Estimates, from a fitted model

Columns: ML-estimated Debye temperature Θ_D [K]; ML-estimated volume per atom [Å³ per atom]
ZrHoB4 is 780 11.0
SrH6O6N4 is 300 10.4
cubic Co4Ce3Al13 (Pm-3n, No. 223) is 430 16.7
NbCuTe2 is 190 23
GaBMo is 560 11.9
Ag3DyCs2Te4 is 140 33
LuSi3 is 410 16.7
ScLiGa is 370 18.3
Sr7Hf0.06Sn0.94B6O18 is 410 13.0
Os4RbSrSb4 is 200 24
Ba2SmSi6Ag2 is 340 22
ClTi2 (Fd-3m) is 380 17.9
EuCo2AgSn2 is 240 19.6
CuNb is 330 14.9
SiB2Ir5 is 300 12.0
NiSrN3 is 360 14.4
LuInPt4 is 230 17.3
Cr0.8Ru0.2 is 500 12.5
La3Ni1.81Co0.08Sn7 is 250 25
AgLaSi is 290 23
PbMgYb is 190 28
SiMoPd is 410 14.1
CdMg2.95Sc0.05 is 300 22
Ba9Rh12In3Ge12Cu7 is 240 21